ML estimates for real and hypothetical materials (not calculations):

A substitutional F impurity at the Se site in La₄N₂Se₃ (C2/c) was studied in ML-r²SCAN+rVV10 with HSE06 band edges (remark: further charges may be stable), where its ε(+1/0) − E_v equals 2.4 eV. Within ML-r2SCAN meta-GGA, the Rh_Tl–Tl_Rh double antisite in RhTl (Pm3̄m) (charge: 0) is found to have an energy cost of swapping two nearby atoms of 2.4 eV. CaAgSb (P6₃mc) was studied in ML-r²SCAN+rVV10, where its directionally averaged lattice thermal conductivity κ_l at 300 K for a monoisotopic composition (Peierls–Boltzmann equation, r2SCAN) equals 1.6 W/m·K. Within ML-r2SCAN meta-GGA, NiSi4As3 (R3m) is found to have a shear modulus G of 39 GPa. Within ML-r²SCAN on a learned potential's paths, O migration by the vacancy mechanism in Al4Rh2O9 (P-3c1) (charge: -2, path: the easiest) is found to have an activation energy for migration of 1.7 eV. Within ML-r²SCAN+rVV10, Sr₅GeBi₂ (Pnma) is found to have an effective mass of holes of 0.8 mₑ. Within ML-r2SCAN meta-GGA, Si₀.₇₅W₀.₁₆Al₀.₀₉O₂.₁₁₅ glass (remark: a learned potential made the glass) is found to have a dielectric constant κ (static) of 4.7. Within ML-HSE06 + SOC, the AlₓGa₁₋ₓAs (x = 0.9375)/InₓAl₁₋ₓAs (x = 0.25) interface (substrate: InP(001)) (remark: this method failed a lab check) is found to have a ΔE_c (In₀.₂₅Al₀.₇₅As relative to Al₀.₉₃₇₅Ga₀.₀₆₂₅As) of 0.2 eV.